These calculated values have been blurred a little, so none is exact

formula; system; functional; binding energy for Ta_Hf^{0} + H_i^{-} ⇌ (Ta_Hf–H_i)^{-} (energy released on pairing) [eV]
baddeleyite-type HfO2; H interstitial complexed with a substitutional Ta impurity at the Hf site; approximate DFT-HSE06; 0.65